Machine-learning estimates, not calculations

Q: What does estimated r2SCAN+rVV10 give for P63/mmc Hf(10-10) deposited on I-42m Cu2ZnGeS4(103) (remark: this method failed a lab check: work of separation)?
A: The interface separation energy is 3.3 J m⁻².

Task: estimate the estimated r2SCAN+rVV10 result for I41/amd Mo2N(001) deposited on P63/mmc Ru(10-10).
Answer: interface separation energy 4.4 J m⁻²

Task: estimate the estimated r2SCAN+rVV10 result for Cmcm HfGe2(001) deposited on P-3m1 BaMg2Sb2(10-11) (remark: this method failed a lab check: work of separation).
Answer: interface separation energy 1 J m⁻²

Task: estimate the estimated r2SCAN+rVV10 result for P63/mmc GaSe(0001) deposited on Fm-3m KBr(100).
Answer: interface separation energy 0.2 J m⁻²

Q: What does estimated r2SCAN+rVV10 give for Fd-3m MgCu2(110) on R32 Ni3S2(01-12)?
A: The interface separation energy is 3 J m⁻².

Task: estimate the estimated r2SCAN+rVV10 result for Fm-3m ThGe(100) deposited on P63/mmc Ti3SiC2(10-12).
Answer: interface separation energy 2.4 J m⁻²

Q: What does estimated r2SCAN+rVV10 give for C2/m Pt3Si(10-1) deposited on P6/mmm YB2(11-20)?
A: The interface separation energy is 4 J m⁻².

Q: What does estimated r2SCAN+rVV10 give for Pnnm FeAs2(001) deposited on P63mc InN(10-10)?
A: The interface separation energy is 1.9 J m⁻².

Q: What does estimated r2SCAN+rVV10 give for P-3m1 Ta2C(01-11) deposited on P21/c As2Se3(010) (remark: this method failed a lab check: work of separation)?
A: The interface separation energy is 2 J m⁻².

Q: What does estimated r2SCAN+rVV10 give for R-3c LaAlO3(11-20) deposited on Pnma LaCrO3(100)?
A: The interface separation energy is 3.6 J m⁻².

Q: What does estimated r2SCAN+rVV10 give for Fm-3m Rb2O(110) deposited on Fm-3m Li3Sb(110)?
A: The interface separation energy is 1 J m⁻².

Task: estimate the estimated r2SCAN+rVV10 result for Fddd TiSi2(111) deposited on Fm-3m PaN(111).
Answer: interface separation energy 3.3 J m⁻²

Task: estimate the estimated r2SCAN+rVV10 result for P63/mmc Hf(10-10) deposited on P42/mmc PtS(001) (remark: this method failed a lab check: work of separation).
Answer: interface separation energy 4 J m⁻²

Task: estimate the estimated r2SCAN+rVV10 result for Pm-3m ThRh3(111) on Fm-3m VN(100).
Answer: interface separation energy 2.4 J m⁻²

Task: estimate the estimated r2SCAN+rVV10 result for I4/mcm V5Si3(100) deposited on Pa-3 PdSb2(100).
Answer: interface separation energy 3 J m⁻²

Q: What does estimated r2SCAN+rVV10 give for the Y(0001)/Sc-terminated ScB2(0001) interface (remark: this method has passed no lab check, and failed one on pairs that react)?
A: The work of interfacial separation per unit area is 2.4 J m⁻².

Task: estimate the estimated r2SCAN+rVV10 result for Pnnm RuAs2(010) deposited on R-3m LiRhO2(0001).
Answer: interface separation energy 0.6 J m⁻²

Task: estimate the estimated r2SCAN+rVV10 result for R-3m RbHoSe2(10-11) deposited on R-3m MgCN2(01-12).
Answer: interface separation energy 0.3 J m⁻²

Q: What does estimated r2SCAN+rVV10 give for P6/mmm LaZn5(0001) deposited on I4122 CdAs2(100) (remark: this method failed a lab check: work of separation)?
A: The interface separation energy is 1.5 J m⁻².

Q: What does estimated r2SCAN+rVV10 give for Pnma BaH2(001) deposited on P4/nmm LaOCl(001)?
A: The interface separation energy is 0.3 J m⁻².

Task: estimate the estimated r2SCAN+rVV10 result for C2/m NbSb2(10-1) deposited on P63/mmc Os(10-10).
Answer: interface separation energy 2.8 J m⁻²

Task: estimate the estimated r2SCAN+rVV10 result for the Ca(001)/TiN(001) interface (remark: this method has passed no lab check, and failed one on pairs that react).
Answer: work of interfacial separation per unit area 1.1 J m⁻²

Task: estimate the estimated r2SCAN+rVV10 result for P4/mmm FePd(101) on P21/m ZrTe3(10-1).
Answer: interface separation energy 1.6 J m⁻²

Task: estimate the estimated r2SCAN+rVV10 result for the Zr(0001)/Si-terminated Mo5Si3(110) interface (remark: this method has passed no lab check, and failed one on pairs that react).
Answer: work of interfacial separation per unit area 3.7 J m⁻²

Task: estimate the estimated r2SCAN+rVV10 result for P63/mmc Be(10-10) deposited on C2/m HgCdO2(100) (remark: this method failed a lab check: work of separation).
Answer: interface separation energy 2.8 J m⁻²

Task: estimate the estimated r2SCAN+rVV10 result for Cmcm ScSi(001) deposited on P6422 TaSi2(10-10).
Answer: interface separation energy 2.8 J m⁻²

Task: estimate the estimated r2SCAN+rVV10 result for Pm-3m VTc(110) deposited on Fm-3m CoSi2(110).
Answer: interface separation energy 4.7 J m⁻²

Q: What does estimated r2SCAN+rVV10 give for the Ba(110)/Al-terminated AlB2(0001) interface (remark: this method has passed no lab check, and failed one on pairs that react)?
A: The work of interfacial separation per unit area is 1.5 J m⁻².

Task: estimate the estimated r2SCAN+rVV10 result for P63/mmc WS2(0001) deposited on P63mc CdS(0001)A.
Answer: interface separation energy 0.3 J m⁻²

Task: estimate the estimated r2SCAN+rVV10 result for Fm-3m NdSe(100) on I4/mcm Zr2Ni(101).
Answer: interface separation energy 1.9 J m⁻²

Q: What does estimated r2SCAN+rVV10 give for Pmmn Cu3Al(100) deposited on P63/mcm Zr5Ge3(10-10)?
A: The interface separation energy is 3.3 J m⁻².

Task: estimate the estimated r2SCAN+rVV10 result for Pm-3m ScPt(110) on Fm-3m KCl(100) (remark: this method failed a lab check: work of separation).
Answer: interface separation energy 0.4 J m⁻²